These calculated values have been blurred a little, so none is exact.

The approximate DFT (r2SCAN) prediction for the (5+/3+) transition level above the valence band of a Cl substitutional on O next to a N substitutional on O in monoclinic ZrO2 (remark: Cl_O–N_O(+5) may not be converged) is about 0.72 eV.
For the binding energy E_b for neutral defects (positive means attraction) of a substitutional B atom next to a substitutional B atom in cubic diamond (C), approximate hybrid DFT (HSE06) yields about 1.76 eV.
For the Ge/Si(110) heterojunction with Al on an interfacial Ge or Si site (at a coverage of 1.59 × 10¹⁴ atoms cm⁻²), we find the approximate hybrid DFT (HSE06) interface segregation energy E_seg with respect to bulk Ge to be 0.13 eV.
With approximate r²SCAN with HSE06 band edges, the p-type SBH for ScSb on GaN(0001) (remark: this method failed its lab check) is 1.95 eV.
The approximate DFT (r2SCAN) functional places the E_m (3D, upper bound) for migration of the Ru interstitial in wurtzite GaN (P6_3mc, q = +2) (remark: At the highest saddle the closed shell isn't the lowest electronic state; If the spin changes on the way, to 2 unpaired electrons, the barrier in r2SCAN could be as low as 2.25 eV; If the spin changes on the way, to 2 unpaired electrons, the barrier in HSE06 could be as low as 2.46 eV) at 2.5 eV.
When the interface of In0.5Ga0.5P on GaAs(001) is treated with approximate DFT (r2SCAN), the valence band discontinuity ΔE_v (positive if higher in In0.5Ga0.5P) is -0.11 eV.
For La on Zr's site next to La on Zr's site in HfZrO4 (Pc, an ordered alloy) (remark: La_Zr–La_Zr(0) has rearranged away from the named sites; the host may rearrange around La_Zr–La_Zr(0)), the (0/2−) transition level above the valence band expected from approximate DFT (r2SCAN) is 0.3 eV.
Within approximate hybrid DFT (HSE06), the migration barrier within the (1 0 0) plane for migration of the B interstitial in orthorhombic YF3 (Pnma, q = -1, unpaired electrons: 2) (remark: In HSE06 the form with 0 unpaired electrons is 0.13 eV lower, and its own barrier is 1.29 eV) comes to about 1.36 eV.
As for hexagonal ZnS (10-10) [4H polytype] with a L10 MnPt (110) overlayer (remark: this method failed a lab check: work of separation), the work of separation per unit area with approximate r²SCAN+rVV10 comes out at about 1.26 J/m².
